# Neural-network predictions for real and hypothetical materials (not calculations)

When Mg<sub>3</sub>Ti<sub>2</sub>CoBr<sub>8</sub>Cl<sub>4</sub> [No. 123] is calculated with ML-DFT-HSE06, the predicted minimum direct band gap is 2.47 eV.
When RhIr<sub>2</sub>Al<sub>4</sub> [No. 166] is calculated with ML-DFT-r2SCAN, the D(E<sub>F</sub>) with spin-orbit interaction is 0.340 per eV per atom.
When Mg<sub>3</sub>Zr<sub>4</sub>AgAs<sub>4</sub>Pd<sub>4</sub> [No. 139] is calculated with ML-DFT-r2SCAN, the elastic stiffness C12 is 94 GPa.
We ran ML-DFT-HSE06 on MgIn<sub>2</sub>SiN<sub>4</sub> [No. 121] and found that its predicted min. direct gap (incl. SOC) is 2.59 eV.
When Ag on the Ca site in CaAgBiTe<sub>3</sub> [No. 11] is calculated with ML-r2SCAN+rVV10 with HSE06 band edges (remark: further charges may be stable), the (0/-) defect level below the bottom of the conduction band is 1.31 eV.
We ran ML-r2SCAN+U shifted to the HSE06 gap on Tl<sub>2</sub>Fe<sub>2</sub>O<sub>5</sub> [No. 62] and found that its optical absorption edge at 1 μm⁻¹ (direct transitions only) is 1.49 eV.
When La<sub>4</sub>V<sub>3</sub>Rh [No. 25] is calculated with ML-DFT-r2SCAN, the interband contribution to ε<sub>2</sub> at 2 eV is 24.6.
We ran ML-r2SCAN + SOC on Li<sub>4</sub>Ca<sub>3</sub>As<sub>3</sub>Br<sub>3</sub>O<sub>14</sub> [No. 12] and found that its k-linear conduction-band spin-splitting coefficient is 0.0000 eV Å.